# Predictions of a model fitted to DFT for real and hypothetical materials

Na₃VO₄ (space group C2/c, #15) by ML-DFT-r2SCAN → ε_elec from r2SCAN 2.72
CaYGa4Ni3Ir (space group P-4m2) by ML-DFT-r2SCAN → estimated energy band gap 0.00 eV
YHf₂Al₂ (space group R3̄m, #166) by ML-DFT-r2SCAN → intraband plasma frequency 3.21 eV
C₁₅H₁₄ClN₃Cu₅ (space group Pmn2₁, #31) by ML-r2SCAN+rVV10 → heat of formation 0.01 eV atom⁻¹
Rb₃Tl₂Br₅ (space group C2/m, #12) by ML-HSE06 with spin-orbit coupling where it matters, averaged at 300 K, over all directions → average hole effective mass (HSE06) 3.08 m0
Al₃Ag₅F₁₂ (space group P6̄2m, #189) by ML-DFT-r2SCAN → estimated energy band gap 0.09 eV
amorphous Ge26As8Ga42Se24 by ML-r2SCAN+D3 (remark: a learned potential made the glass) → ΔE_f -0.30 eV atom⁻¹
Al0.125Ga0.875P/ZnS0.8125Te0.1875 on GaP(001) by ML-HSE06+SOC (remark: this method failed a lab check) → valence band offset ΔE_v (positive if lower in the second layer) 0.19 eV
Be₄Si₅C₂N₁₂ (space group R3m, #160) by ML-r2SCANh → estimated energy band gap 4.16 eV
non-crystalline Ge₀.₇₁Zr₀.₂₉ by ML-DFT-r2SCAN (remark: a learned potential made the glass; the modulus is about 15% above a fully relaxed glass's) → modulus of elasticity in tension 92 GPa
film of rhombohedral CaCO₃(101̄4) on rhombohedral Al₂O₃(011̄2) by ML-r2SCAN+rVV10 with HSE06 band edges → valence band offset ΔE_v (positive if lower in the substrate) 0.25 eV
amorphous Ta79Zn11Ba5Hf5 oxide by ML-r2SCAN+rVV10 (remark: a learned potential made the glass) → energy of formation -3.00 eV atom⁻¹
NaZn(OH)₃·3H₂O (space group P1̄, #2) by ML-r2SCAN+rVV10 → electron effective mass 0.51 m0
Li₁₀TaAtCN₆ (space group P2₁/c, #14) by ML-DFT-r2SCAN → isotropic average of the lattice thermal conductivity tensor at 300 K without isotopic disorder (phonon Boltzmann equation, r2SCAN meta-GGA) 1.86 W/m-K
TiTaAuN (space group P-3m1), (0001) surface by ML-DFT-r2SCAN → ΔE_O* (r2SCAN) 2.21 eV
rhombohedral Al₄C₃(0001) grown on layered LiNbO₂(0001) by ML-r2SCAN+rVV10 (remark: this method failed a lab check) → interface separation energy 0.85 J m⁻²
GaAs0.6875P0.3125/InP on Zn0.875Cd0.125Se(001) by ML-HSE06+SOC (remark: this method failed a lab check) → conduction band offset ΔE_c (positive if lower in the first layer) -0.26 eV
TaNbAg (space group P4/nmm, #129) by ML-DFT-r2SCAN → estimated energy band gap 0.00 eV
KLi₄Ce₃TmF₂₀ (space group I4₁/a, #88) by ML-DFT-HSE06 → ε_∞ 2.42
Sc₆SbP₃S₂(510) (space group C2/m, #12) by ML-RPBE → ΔE_N (RPBE) 0.31 eV
Ag2ZnGeTe4 (space group I-4), carriers: electrons by ML-HSE06 with spin-orbit coupling where it matters, over all directions → electron effective mass 0.120 m0
In0.375Ga0.625As/InAs0.4375P0.5625 on InP(001) by ML-HSE06+SOC (remark: this method failed a lab check) → conduction band offset ΔE_c (positive if lower in the first layer) 0.09 eV
CsIn(SO₃)BrF (space group P1̄, #2), temperature: 300 by ML-DFT-r2SCAN → isotropic average of the lattice thermal conductivity tensor at 300 K without isotopic disorder (phonon Boltzmann equation, r2SCAN meta-GGA) 0.41 W/m-K
SrHfSe₃ (space group R3c, #161) by ML-DFT-r2SCAN → heat of formation -1.83 eV atom⁻¹
eulytite-type Bi₄Ge₃O₁₂(110) grown on cubic Fe(110) by ML-r2SCAN+rVV10 (remark: this method failed a lab check) → interface separation energy 2.25 J m⁻²
Ti2NTe2 (space group I4/mmm), (112) surface by ML-DFT-PBEsol → WF 4.71 eV
Bi2V2O7 (space group Fd-3m), (100) surface by ML-DFT-r2SCAN → surface energy per unit area 0.53 J m⁻²
film of orthorhombic GeSe(100) on tetragonal K₂HgO₂(110) by ML-r2SCAN+rVV10 with HSE06 band edges → valence band offset ΔE_v (positive if lower in the substrate) 1.92 eV
InVO₄ (space group P2/c, #13), chlorine replacing oxygen (Cl_{O}), in the growth limit that most favours this defect by ML-r2SCAN with HSE06 band edges (remark: further charges may be stable) → E_form (E_F at midgap) 1.06 eV
Cd₂PSnO₆(112) (space group P2₁/c, #14) by ML-DFT-r2SCAN → ionization potential (IP) 5.63 eV
Ta₇Mn₃V₁₆MoW₇ (space group Pmmm, #47) by ML-DFT-r2SCAN → intraband plasma frequency 4.50 eV
NiAl(110) on B-ended HfB2(0001) (aluminium diboride structure) by ML-r2SCAN+rVV10 (remark: this method failed a lab check) → work of interfacial separation per unit area 4.06 J m⁻²